{"compound": "ZrS3", "space_group": "P21/m", "system": "F on S's site", "method": "ML-DFT-HSE06", "remark": "further charges may be stable", "(+1/0) donor level above the valence band [eV]": 1.9}
{"compound": "(110) NiCuAs2 surface", "space_group": "Fm-3m", "method": "ML-DFT-r2SCAN", "r²SCAN adsorption energy of CH3 [eV]": 0.8}
{"compound": "La2Ni5Ge", "space_group": "Pbam", "method": "ML-DFT-r2SCAN", "electron-phonon resistivity at 300 K [μΩ cm]": 97}
{"compound": "film of osmium (0001) on yttrium orthosilicate (−111)", "method": "ML-r2SCAN+rVV10", "remark": "this method failed a lab check", "work of separation W_sep [J/m^2]": 1.3}
{"compound": "(0001) RhTi3Ni4 surface", "space_group": "R-3m", "method": "an ML model of the study of adsorption in HSE06+D4 (starting from r2SCAN+rVV10's structures)", "HSE06-D4 Ead of O [eV]": -1.4}
{"compound": "orthorhombic Cu3Sn (001)/tin selenide (111) [Cmcm] interface", "method": "ML-r2SCAN+rVV10", "remark": "this method failed a lab check", "work of separation W_sep [J/m^2]": 0.8}
{"compound": "Li2B12IO2", "space_group": "C2/c", "system": "at 300 K", "method": "ML-DFT-r2SCAN", "monoisotopic lattice thermal conductivity [W/mK]": 10}
{"compound": "largely disordered AlY on amorphous ZrO2 with 4.5 O/nm² between them", "method": "ML-DFT-r2SCAN", "remark": "a learned potential made the glass; this method failed a lab check", "gate electrode EWF [eV]": 3.5}
{"compound": "CsGd(NH2)4", "space_group": "Cc", "system": "N vacancy", "method": "ML-r2SCAN with HSE06 band edges", "remark": "further charges may be stable", "(+1/0) donor level above the valence band [eV]": 3.4}
{"compound": "GaAs0.875P0.125/Cd0.4375Mg0.5625S0.375Se0.625 on InP(001)", "method": "ML-HSE06 + spin-orbit coupling", "remark": "this method failed a lab check", "ΔEc (Cd0.4375Mg0.5625S0.375Se0.625 relative to GaAs0.875P0.125) [eV]": 0.2}
{"compound": "(11-20) Li10Y5Ho5Te12Se8 surface", "space_group": "P3m1", "method": "ML-r2SCAN+rVV10", "remark": "4f levels left out", "valence band maximum below the vacuum level [eV]": 5.0}
{"compound": "Ca2TbMg4Al5Ge3", "space_group": "P-1", "method": "ML-DFT-r2SCAN", "remark": "4f levels left out", "predicted energy band gap [eV]": 0.0}
{"compound": "(110) VSi2O6 surface", "space_group": "C2/c", "method": "ML-RPBE", "CO adsorption energy (RPBE) [eV]": -0.4}
{"compound": "(0001) CoGe(BO3)2 surface", "space_group": "R-3", "method": "ML-r2SCAN+U", "E_surf [J/m^2]": 1.2}
{"compound": "AgScS2", "space_group": "R3m", "method": "ML-HSE06+D3", "ε(0)": 16}
{"compound": "Ta6Ge3Te2Se3", "space_group": "P2_1/m", "method": "ML-r2SCAN+rVV10", "predicted energy band gap [eV]": 0.0}